Estimates for ideal, clean interfaces

At the estimated r²SCAN+rVV10 level, orthorhombic perovskite YScO3(100)/orthorhombic perovskite NaMgF3(010) shows a work per unit area to separate the interface into two free surfaces of 1.12 J m-2.
At the estimated r²SCAN+rVV10 level, hexagonal NbSe2(0001)/monoclinic Ir4Si5(001) shows a work per unit area to separate the interface into two free surfaces of 1.77 J m-2.
According to estimated r²SCAN+rVV10, P-3m1 HfTe2(0001) on Pm-3m TbHg(111) has a work per unit area to separate the interface into two free surfaces of 1.5 J m-2.
At the estimated r²SCAN+rVV10 level, bct In(001)/cubic ScPtSb(110) (remark: this method failed a lab check: work of separation) shows a work per unit area to separate the interface into two free surfaces of 1.45 J m-2.
At the estimated r²SCAN+rVV10 level, Tl(0001) on top of LaInO3(001) (remark: this method failed a lab check: a work of adhesion's change between two substrates) shows a reversible work per unit area to separate the interface into two free surfaces of 0.7 J m-2.
At the estimated r²SCAN+rVV10 level, Pm-3m LiTl(110) on P-6m2 ZrTe(11-20) shows a work per unit area to separate the interface into two free surfaces of 1.1 J m-2.
At the estimated r²SCAN+rVV10 level, rutile-type IrO2(110)/rhombohedral KLaTe2(01-12) (remark: this method failed a lab check: work of separation) shows a work per unit area to separate the interface into two free surfaces of 1.87 J m-2.
At the estimated r²SCAN+rVV10 level, tetragonal CuAl2(101)/tetragonal CaMoO4(101) (remark: this method failed a lab check: work of separation) shows a work per unit area to separate the interface into two free surfaces of 0.8 J m-2.
At the estimated r²SCAN+rVV10 level, cubic Pd3Sn(110)/tetragonal SrNb4O6(001) shows a work per unit area to separate the interface into two free surfaces of 1.63 J m-2.
According to estimated r²SCAN+rVV10, cubic HfB12(100)/hexagonal Ho(10-10) has a work per unit area to separate the interface into two free surfaces of 4.25 J m-2.
According to estimated r²SCAN+rVV10, hexagonal PtSb(10-10)/cubic LiZn(111) has a work per unit area to separate the interface into two free surfaces of 1.61 J m-2.
At the estimated r²SCAN+rVV10 level, body-centered cubic Na(111)/cubic PbS(100) (remark: this method failed a lab check: work of separation) shows a work per unit area to separate the interface into two free surfaces of 0.54 J m-2.
According to estimated r²SCAN+rVV10, cubic InSb(110)/NaCl-type HoN(100) has a work per unit area to separate the interface into two free surfaces of 0.55 J m-2.
At the estimated r²SCAN+rVV10 level, AgMg(110) on Bi2O3(010) (bismite structure) (remark: this method failed a lab check: a work of adhesion's change between two substrates) shows a reversible work per unit area to separate the interface into two free surfaces of 0.75 J m-2.
According to estimated r²SCAN+rVV10, α-Al(110)/orthorhombic HfSi2(021) has a work per unit area to separate the interface into two free surfaces of 2.04 J m-2.
At the estimated r²SCAN+rVV10 level, body-centered cubic Mo(110)/pyrite-type PdSb2(110) shows a work per unit area to separate the interface into two free surfaces of 3.27 J m-2.